All results below come from a machine-learned surrogate that estimates what the named method would give; none is a calculation or measurement. Some random noise has been added.

For Zn on the Si sublattice at the boundary between Si(001) and a film of amorphous CaO (remark: an idealized interface; a learned potential made the glass), ML-predicted r2SCAN gives the minimum segregation energy (interface minus semiconductor interior, at the most favourable site) as -0.1 eV.
Here the best-site segregation energy (interface minus semiconductor interior) for interstitial Fe at the interface between TaGe2 and Si(001) (remark: an idealized interface) is given by ML-predicted r2SCAN as -2.2 eV.
The bulk-to-interface segregation energy obtained with ML-predicted r2SCAN for the As_Si substitutional defect at the Si(001) face beneath a layer of ScZn (remark: an idealized interface) is about -1.05 eV.
Modelling the Zr interstitial at the boundary between Si(110) and a film of HfGe (FeB type) (remark: an idealized interface) with ML-predicted r2SCAN, one finds that the dopant segregation energy (positive if the dopant prefers the semiconductor interior to every interface site) is -3.2 eV.
For a system consisting of one Sc atom in an interstitial position at the interface between Y and SiGe(001) (remark: an idealized interface), the ML-predicted r2SCAN interface segregation energy is about -2.0 eV.
ML-predicted r2SCAN | Sc at an interstitial site at the junction of Ag and Si(110) (remark: an idealized interface) | segregation energy (energy change on moving the dopant from inside the semiconductor to its most stable interface site) | about -2.33 eV
When substitutional Be placed at the Ta2Si-on-Si(001) interface (remark: an idealized interface) is treated with ML-predicted r2SCAN, the interface segregation energy (referenced to the dopant inside the semiconductor, negative if the best interface site attracts it) is about -2.3 eV.
The ML-predicted r2SCAN functional places the best-site segregation energy for alpha-FeSi2 on Si(001) with interstitial W at the interface (remark: an idealized interface) at -2.8 eV.
The ML-predicted r2SCAN prediction for the segregation energy (energy change on moving the dopant from inside the semiconductor to its most stable interface site) of As occupying one Ge site at the interface that Ge(001) forms with HfGe2 (remark: an idealized interface) is -2.13 eV.
In ML-predicted r2SCAN, the segregation energy (final minus initial energy as the dopant leaves the semiconductor interior for the best interface site) associated with a single Ga atom replacing Si at the Lu (hcp)/SiGe(110) interface (remark: an idealized interface) is -0.9 eV.
Question: For a single Ga atom replacing Ge sitting between the amorphous TiO2 film and the Ge(001) surface (remark: an idealized interface; a learned potential made the glass), what is the segregation energy (best interface site versus semiconductor bulk, negative values favour pile-up) in ML-predicted r2SCAN? Answer: -0.01 eV.
In the case of the Sb-on-Si substitution at the interface of Si(111) with an overlayer of CoSi (FeSi type) (remark: an idealized interface), the energy of segregation (dopant at the optimal interface site minus dopant in the semiconductor) from ML-predicted r2SCAN is -1.0 eV.
Q: What is the ML-predicted r2SCAN bulk-to-interface segregation energy for a single Ru interstitial where TaC (rock salt) meets Si(001) (remark: an idealized interface)? A: about -2.7 eV.
